Values estimated by a neural network for possibly hypothetical materials (not calculations):

We ran ML-r²SCAN+D3 on amorphous Ge39Ga19Si2S40 (remark: a learned potential made the glass) and found that its estimated band gap excluding tail states is 1.56 eV.
We ran ML-r²SCAN on a-Al<sub>0.4</sub>La<sub>0.31</sub>Si<sub>0.29</sub>O<sub>1.65</sub> (remark: a learned potential made the glass) and found that its estimated bandgap energy with band tails included is 4.35 eV.
We ran ML-HSE on amorphous silicon yttrium strontium oxynitride (Y/(Si+Y+Sr) = 0.37, Sr/(Si+Y+Sr) = 0.05, N/(N+O) = 0.1) (remark: a learned potential made the glass) and found that its estimated bandgap energy with band tails included is 4.96 eV.
We ran ML-r²SCAN on amorphous silicon aluminum yttrium oxide (Si0.41Al0.38Y0.21O1.705) (remark: a learned potential made the glass) and found that its estimated bandgap energy with band tails included is 4.56 eV.